Estimates, from a fitted model

Moreover, HgPt2I8Br2 has an ML-estimated melting temperature of 619 K.
Moreover, GePtRh has an ML-estimated melting temperature of 1510 K.
Moreover, CeMnGa has an ML-estimated melting temperature of 1325 K.
Moreover, hexagonal GdSi2 has an ML-estimated melting temperature of 2126 K.